Output of a DFT surrogate for materials that may not exist

[ML-HSE06 hybrid DFT] cubic ZrFr2Br6 (space group Fm-3m, cubic): predicted VBM–CBM gap = 3.95 eV
[ML-r2SCAN meta-GGA] tetragonal ZrCu2Li2Se4 (space group I-42m, tetragonal): E_f = -1.03 eV/atom
[ML-r2SCAN+rVV10] bilayer LuPS4 (remark: this method failed a lab check): work of adhesion (Wad) = 0.228 J m⁻²
[ML-r2SCAN with HSE06 band edges] monoclinic ErNaO2 (space group C2/c, monoclinic), Cl dopant on an O site (Cl_O), defect formation energy minimized over growth conditions (remark: further charges may be stable): defect formation energy with EF halfway between the VBM and CBM = 1.22 eV
[ML-r2SCAN+rVV10] trigonal NpLiTeS (space group P-3m1, trigonal): effective mass of electrons = 0.63 m0
[ML-PBEsol+SOC] trigonal PdSb2 (space group P-3m1, trigonal): resistivity ρ at 300 K = 17.7 μΩ cm
[ML-r2SCAN meta-GGA] monoclinic Ag5Al5Te5Se3S2 (space group Cc, monoclinic): modulus of rigidity = 16.7 GPa
[ML-r2SCAN meta-GGA] tetragonal At2MnAlTe4 (space group I-4, tetragonal): modulus of rigidity = 5.4 GPa
[ML-r2SCAN meta-GGA] Ta2NiZn3 (space group C2/m): bulk modulus B0 = 173 GPa
[ML-r2SCAN meta-GGA] cubic NiAl3Li3Cs7H21 (space group Fm-3m, cubic): valence-band hole effective mass = 3.5 m0
[ML-r2SCAN meta-GGA] orthorhombic V2Zn3Te8 (space group Cmce, orthorhombic), V–Zn antisite pair, charge: 0: formation energy of a close antisite pair = 1.07 eV
[ML-r2SCAN meta-GGA] LaTaO4 (space group P2/c): static dielectric constant ε0 = 17.0
[an ML model of a dielectric-dependent hybrid+SOC] PbZr0.25Ti0.75O3/Ba0.5Sr0.5Hf0.75Ti0.25O3 on PbTiO3(001) (remark: this method failed a lab check): ΔEv (PbZr0.25Ti0.75O3 relative to Ba0.5Sr0.5Hf0.75Ti0.25O3) = 1.28 eV
[ML-r2SCAN with HSE06 band edges] Ag3Sn on 3C-SiC(110) (remark: this method failed a lab check): Schottky barrier Φn = 0.60 eV
[ML-r2SCAN meta-GGA] orthorhombic SnGeB (space group Imm2, orthorhombic): E_f = 0.19 eV/atom
[ML-r2SCAN+rVV10] triclinic AuLiTe6 (space group P1, triclinic), (010) face: γ_surf = 0.27 J m⁻²